## amorphous Se0.42Ge0.31S0.27
ML-r²SCAN results
remark: a learned potential made the glass
static dielectric constant: 7.03

## AlAs0.5P0.5/Si interface on GaP0.75Sb0.25(001)
ML-HSE06+SOC results
remark: this method failed a lab check
electron barrier from the first layer into the second: -0.35 eV

## α-FeSi2/α-Ga2O3(0001)
ML-r²SCAN results
interface energy: -1.47 J/m²

## Al2SiSe (I-42d, tetragonal)
ML-r²SCAN results
static dielectric constant: 11.8

## La-Zn-Co-Ir compound La8Zn24CoIr7 (Pbcm, orthorhombic), (110) facet
ML-r²SCAN results
work function: 3.49 eV

## Al0.1875Ga0.8125N/In0.125Al0.8125Ga0.0625N interface on GaN(0001)
ML-HSE06+SOC results
remark: this method failed a lab check
hole barrier from the first layer into the second: 0.26 eV

## BaTm2Te4 (Pnma), Ba vacancy
ML-DD-RSH-CAM results
remark: further charges may be stable; 4f levels left out
transition level above valence band (0/-1): 0.08 eV

## La12Sc5Sb15Te36S12 (P-1, triclinic), Te vacancy (V_Te) diffusion, ion charge: -2, path: the easiest
ML-HSE06 on a learned potential's paths results
migration barrier: 1.01 eV